Sc3Se2S2 (Cmmm)
functional: ML-DFT (r2SCAN)
energy of formation: -2.07 eV per atom

MnTiTe₂ (Pnma, #62)
functional: ML-r2SCAN+rVV10
predicted band gap: 0.00 eV